{"compound": "Zr3TiTaBeB9", "space_group": "P4/mmm", "method": "ML-r2SCAN meta-GGA", "resistivity ρ at 300 K [uOhm cm]": 8.9}
{"compound": "CrMn2GaC", "space_group": "P4/mmm", "method": "ML-r2SCAN meta-GGA", "resistivity ρ at 300 K [uOhm cm]": 48}
{"compound": "MgTa5N6", "space_group": "P63/mmc", "method": "ML-r2SCAN meta-GGA", "resistivity ρ at 300 K [uOhm cm]": 56}
{"compound": "InTiZr2", "space_group": "R-3m", "method": "ML-r2SCAN meta-GGA", "resistivity ρ at 300 K [uOhm cm]": 90}
{"compound": "Sc4GeIn4N", "space_group": "P-43n", "method": "ML-r2SCAN meta-GGA", "resistivity ρ at 300 K [uOhm cm]": 72}
{"compound": "V3InIr4Pd2", "space_group": "Fm-3m", "method": "ML-r2SCAN meta-GGA", "resistivity ρ at 300 K [uOhm cm]": 60}
{"compound": "SrNi8Ge2", "space_group": "Imma", "method": "ML-r2SCAN meta-GGA", "resistivity ρ at 300 K [uOhm cm]": 25.9}
{"compound": "CrV2Te2Se4", "space_group": "Cm", "method": "ML-DFT (PBEsol)", "resistivity ρ at 300 K [uOhm cm]": 126}